SnO (tin monoxide) in No. 57 was studied in ML-r2SCAN+rVV10, where its vibrational free energy (200 K) equals 26.9 meV/atom.